| crystal | space group | case | functional | result |
|---|---|---|---|---|
| Fr2Rb3IO6 | C2/m | - | ML-r2SCAN shifted to the HSE06 gap | photon energy at which the direct absorption coefficient reaches 10 μm⁻¹ 5.0 eV |
| Sr6Se5O | C2/m | (010) surface plane, from the bulk band edges | ML-HSE | electron affinity χ 1.7 eV |
| Rb2PaTe2Cl4 | P63/m | - | ML-r2SCAN+rVV10 shifted to the HSE06 gap | photon energy at which the direct absorption coefficient reaches 1 μm⁻¹ 1.6 eV |
| RbCO | I4/mmm | - | ML-r²SCAN | effective electron mass in the c direction 0.6 m0 |
| AuCrSnTe5 | Cmmm | - | ML-r2SCAN+rVV10 | Fermi-level spin polarization magnitude 1 % |
| CoCrMoO4 | Imma | - | ML-r2SCAN+U+rVV10 | predicted direct band gap 2.0 eV |
| Bi8Se9S3 | Pm | - | ML-r2SCAN+rVV10 | formation energy with SOC -0.3 eV atom⁻¹ |
| ScRu2Sn | Cmcm | - | ML-r²SCAN | interband contribution to ε2 at 1.5 eV 22 |
| HgAg2F6 | P-1 | - | ML-r2SCAN+rVV10 | electron effective mass for density of states calculations 9 m0 |
| HfIrRhPt | Pmmm | - | ML-r²SCAN | elastic tensor component C33 424 GPa |
| Sb3MnAlS7 | P63 | - | ML-r2SCAN and HSE06 | maximum thin-film energy harvesting figure of merit 1.0 GPa |
| (H3O)2SiF6 | P21/c | - | ML-r2SCAN and r2SCAN+rVV10 | n 1.40 |